# Approximate values from a learned model for materials that may not exist

crystal	space group	functional	result
orthorhombic PtMgBa	No. 62	ML-r2SCAN	Drude plasma energy ħΩ_p 3.09 eV
orthorhombic Fe5CrTa6	No. 65	ML-r2SCAN	Drude plasma energy ħΩ_p 3.80 eV
YAl3Cu12Ni16O48	P63mc	ML-r²SCAN+U	Drude plasma energy ħΩ_p 0.79 eV
monoclinic ZnZrHf2	No. 10	ML-r2SCAN	Drude plasma energy ħΩ_p 3.06 eV
MnPt5	C2/m	ML-r2SCAN	Drude plasma energy ħΩ_p 4.49 eV
tetragonal Pt4VY3	No. 123	ML-r2SCAN	Drude plasma energy ħΩ_p 3.68 eV
MnRh4Ge2	R-3m	ML-r²SCAN, from the Fermi surface	direction-averaged plasma frequency 4.00 eV
tetragonal In2RuNi	No. 123	ML-r2SCAN	Drude plasma energy ħΩ_p 4.45 eV
SrCaPd2	P4/mmm	ML-r2SCAN	Drude plasma energy ħΩ_p 3.84 eV
hexagonal Bi4Sn2TiK4	No. 194	ML-r2SCAN	Drude plasma energy ħΩ_p 0.79 eV
orthorhombic PtRhMoV	No. 47	ML-r2SCAN	Drude plasma energy ħΩ_p 6.11 eV
YMgZr2	P4mm	ML-r2SCAN	Drude plasma energy ħΩ_p 2.92 eV